Estimates, from a fitted model

For each compound: ML-estimated volume per atom [Å³ per atom]; ML-estimated bulk modulus [GPa]; ML-estimated characteristic Debye temperature [K]; ML-estimated tensile modulus [GPa]; ML-estimated thermal conductivity [W/(m K)]
BeCr2Br2Cl6 | 24.3 14.9 200 24 1.3
BN2 | 9.02 80 870 190 90
Ba2Zn2Se2OF2 | 19.93 60 250 79 1.5
K2LiMn(ON)6 | 13.76 30.6 300 36 1.5
RbY2InTe3O11 | 16.58 48.3 280 66 1.2
Si3Al6N2 | 15.28 110 560 160 6.6
magnesium lanthanum manganese sulfide MgLa2MnS5 | 21.9 66 290 80 1.3
K2AlN5O10 (P21/c, #14) | 13.33 27.1 310 36 1.5
Ag2PdGeSe4 | 23.6 45.5 170 38 0.51
P0.94Sb0.06 (R-3m, #166) | 20.1 33.3 360 72 5.9
CsNbP2S7 | 25.9 15.5 180 23 1.0
magnesium nickel fluoride MgNiF4 | 11.04 102 530 130 6.0
Mg-Zr-Rh-Ni compound MgZrRhNi | 15.75 136 320 130 30
Cs3V4Cr3P6O31 | 14.44 44.4 390 80 2.3
Ba-Cd-Bi compound Ba2CdBi2 | 38.2 32.2 140 44 0.74
C5H7NO2Pr0.96Sm0.04 | 10.16 23.2 320 30 1.8
Y0.01In0.99I3O9 | 15.29 34.4 230 48 1.4
Rb2MoS3O | 28.0 15.4 170 19 1.0
Sr2YbB2ClO6 | 14.23 85 390 110 3.0
RbYbSiS4 (P21, #4) | 24.9 30.2 220 40 1.2
cerium vanadium oxide Ce9V5O5 | 20.1 74 230 90 3.8
ScBN2 | 10.08 159 680 210 20
rubidium aluminum selenide RbAlSe2 | 30.7 19.1 160 22 1.2
NaSrHoHfS5 | 23.6 52 260 69 1.2
InIr3 | 15.42 253 220 220 13
SrCu3P3O12 | 11.72 81 480 110 2.9
Sr2DySbO6 | 14.10 145 460 190 2.7
K2Hg3H2I8O | 33.7 14.3 100 16 0.35
Pr4C3S3N5 | 17.76 75 300 80 3.1
CsRbNiSbO4F (P21/c, #14) | 17.69 46.2 270 61 1.5
ReH7C3Se2O | 12.59 12.4 200 17 2.0
praseodymium chromium oxide Pr3Cr5O12 | 11.83 172 520 210 4.2